Surrogate-model predictions

At the ML-r2SCAN+rVV10 level, the rhombohedral Bi$_3$Se$_4$(0001)/rock-salt NbN(100) interface shows a work per unit area to separate the interface into two free surfaces of 1.33 J m⁻².
At the ML-r2SCAN+rVV10 level, P-3m1 HfS2(0001) on P-4m2 CdZnTe2(100) [zincblende (110)] shows a work per unit area to separate the interface into two free surfaces of 0.21 J m⁻².
According to ML-r2SCAN+rVV10, the β-Co(110)/trirutile-type Bi$_2$MgO$_6$(101) interface (remark: this method failed a lab check: work of separation) has a work per unit area to separate the interface into two free surfaces of 3.99 J m⁻².
At the ML-r2SCAN+rVV10 level, Pmmn Ag3Sn(100) on P-3m1 TiTe2(0001) shows a work per unit area to separate the interface into two free surfaces of 0.66 J m⁻².
At the ML-r2SCAN+rVV10 level, the cubic Ba$_2$MgWO$_6$(110)/rhombohedral RbLuO$_2$(0001) interface shows a work per unit area to separate the interface into two free surfaces of 0.36 J m⁻².
At the ML-r2SCAN+rVV10 level, P21/m Nb2Se3(10-1) on Pnna GeAsSe(001) (remark: this method failed a lab check: work of separation) shows a work per unit area to separate the interface into two free surfaces of 0.27 J m⁻².
According to ML-r2SCAN+rVV10, the monoclinic Ni$_3$Sn$_4$(001)/cubic TmAu(110) interface has a work per unit area to separate the interface into two free surfaces of 2.34 J m⁻².
At the ML-r2SCAN+rVV10 level, the hexagonal ZnS(10$\bar{1}$0) [4H polytype]/zinc-blende BN(110) interface shows a work per unit area to separate the interface into two free surfaces of 0.47 J m⁻².
At the ML-r2SCAN+rVV10 level, the Si$_2$N$_2$O(010)–Pt(001) interface (remark: this method failed its lab check) shows a reversible work per unit area to separate the interface into two free surfaces of 2.32 J m⁻².
At the ML-r2SCAN+rVV10 level, Fddd RuGa2(001) on Pnma SrCaGe(001) shows a work per unit area to separate the interface into two free surfaces of 1.83 J m⁻².
At the ML-r2SCAN+rVV10 level, the hexagonal PtSb(10$\bar{1}$1)/γ-Ni(100) interface shows a work per unit area to separate the interface into two free surfaces of 3.07 J m⁻².
At the ML-r2SCAN+rVV10 level, the H-phase Ti$_2$AlN(0001)/D019 Ti$_3$Al(20$\bar{2}$1) interface shows a work per unit area to separate the interface into two free surfaces of 4.58 J m⁻².